At the ML-r2SCAN+rVV10 with HSE06 band edges level, P-6m2 TaN(10-10) on R-3m RbLaS2(10-14) (remark: this method failed a lab check) shows an electron barrier of 1.9 eV.